Estimated by a model fitted to DFT

estimated r2SCAN+rVV10 run on I4/mcm Mo2B(101) on P-43m Cu3VS4(110) (remark: this method failed a lab check: work of separation) finished: ideal work of separation (W_sep) = 3 J/m²
estimated r2SCAN+rVV10 run on Pd(111) in contact with Si-ended Mo3Si(110) (remark: this method has passed no lab check, and failed one on pairs that react) finished: separation work = 4.5 J/m²
estimated r2SCAN+rVV10 run on Pmmn Cu3Sn(001) on top of Fm-3m BaO(100) (remark: this method failed a lab check: work of separation) finished: ideal work of separation (W_sep) = 0.7 J/m²
estimated r2SCAN+rVV10 run on V(110) on B-ended ScB2(0001) (aluminium diboride structure) (remark: this method has passed no lab check, and failed one on pairs that react) finished: separation work = 7 J/m²
estimated r2SCAN+rVV10 run on Pnma CaH2(100) on top of P4_2/mmc PtS(101) finished: ideal work of separation (W_sep) = 1.9 J/m²
estimated r2SCAN+rVV10 run on Cu3Au(111) in contact with MoO2(−101) (remark: this method has passed no lab check, and failed one on pairs that react) finished: separation work = 1.2 J/m²
estimated r2SCAN+rVV10 run on P6_3/mmc Zn(10-10) on top of Pm-3m NbRh3(100) finished: ideal work of separation (W_sep) = 3.9 J/m²
estimated r2SCAN+rVV10 run on I4/mmm TiGa3(112) on top of P6_3/mmc Re(10-11) finished: ideal work of separation (W_sep) = 4.9 J/m²
estimated r2SCAN+rVV10 run on P-3m1 SiTe2(0001) on Pm-3m LaCd(111) finished: ideal work of separation (W_sep) = 2 J/m²
estimated r2SCAN+rVV10 run on P-3m1 MgCl2(0001) on top of P-42_1m BaSe3(100) finished: ideal work of separation (W_sep) = 0.1 J/m²
estimated r2SCAN+rVV10 run on Im-3m Ta(110) on top of Pm-3m ErMg(111) finished: ideal work of separation (W_sep) = 2.9 J/m²
estimated r2SCAN+rVV10 run on Pnma FeB(110) on top of Fm-3m Cs2SnCl6(110) (remark: this method failed a lab check: work of separation) finished: ideal work of separation (W_sep) = 0.4 J/m²
estimated r2SCAN+rVV10 run on Fm-3m Ag(100) on top of Pnma SnS(100) (remark: this method failed a lab check: work of separation) finished: ideal work of separation (W_sep) = 0.9 J/m²
estimated r2SCAN+rVV10 run on P4/mmm K2PdCl4(001) on P21/m Zn3Mo2O9(10-2) finished: ideal work of separation (W_sep) = 0.4 J/m²
estimated r2SCAN+rVV10 run on Fm-3m Al(111) on top of P6_3/mmc LaSeF(10-10) (remark: this method failed a lab check: work of separation) finished: ideal work of separation (W_sep) = 0.4 J/m²
estimated r2SCAN+rVV10 run on P6/mmm ThNi2(0001) on Fm-3m ZrB12(111) finished: ideal work of separation (W_sep) = 5 J/m²